{"formula": "HfO2/crystalline Hf3NbC4 interface", "xc": "ML-r²SCAN", "remark": "a learned potential made the glass", "unrelaxed W_sep [J/m²]": 1.91}